Estimated by a model fitted to DFT

ML-predicted r²SCAN+rVV10 predicts that a Fe(110)/HfN(001) stack (remark: this method has passed no lab check, and failed one on pairs that react) has a work of separation of 3.14 J/m².

ML-predicted r²SCAN+rVV10 gives the P2$_1$/m MoTe$_2$(001)/F$\bar{4}$3m CdTe(110) interface (remark: this method failed a lab check: work of separation) a work of separation of 0.24 J/m².

ML-predicted r²SCAN+rVV10 gives the Pnma Ni$_3$B(010)/Fm$\bar{3}$m Pt(110) interface a work of separation of 4.45 J/m².

ML-predicted r²SCAN+rVV10 gives the R$\bar{3}$m KTbS$_2$(10$\bar{1}$4)/P6$_3$/mmc WSe$_2$(0001) interface a work of separation of 0.29 J/m².

ML-predicted r²SCAN+rVV10 gives the P6$_3$/mmc Mg(10$\bar{1}$1)/Cmcm TaB(001) interface a work of separation of 2.6 J/m².

ML-predicted r²SCAN+rVV10 gives P63/mmc Pt2B(0001) on P63/mcm Ti5Si3(0001) a work of separation of 3.76 J/m².

ML-predicted r²SCAN+rVV10 predicts that the I4$_1$/amd TiO$_2$(101)/Pn$\bar{3}$m Cu$_2$O(110) interface has a work of separation of 1.12 J/m².

ML-predicted r²SCAN+rVV10 gives the Pnnm FeAs$_2$(010)/F$\bar{4}$3m ZnS(110) interface a work of separation of 1.11 J/m².

ML-predicted r²SCAN+rVV10 gives P41212 Ti5Si4(100) on P63/mmc CaIn2P2(0001) (remark: this method failed a lab check: work of separation) a work of separation of 2.28 J/m².

ML-predicted r²SCAN+rVV10 predicts that the Pm$\bar{3}$m ScRh$_3$(111)/Fm$\bar{3}$m Rh$_2$P(110) interface has a work of separation of 3.66 J/m².

ML-predicted r²SCAN+rVV10 predicts that the Fm$\bar{3}$m Pt(100)/I$\bar{4}$2m Ag$_2$BaGeS$_4$(110) interface (remark: this method failed a lab check: work of separation) has a work of separation of 1.86 J/m².

ML-predicted r²SCAN+rVV10 gives the Pm$\bar{3}$m MgAu(111)/R$\bar{3}$m RbTbS$_2$(10$\bar{1}$4) interface (remark: this method failed a lab check: work of separation) a work of separation of 0.9 J/m².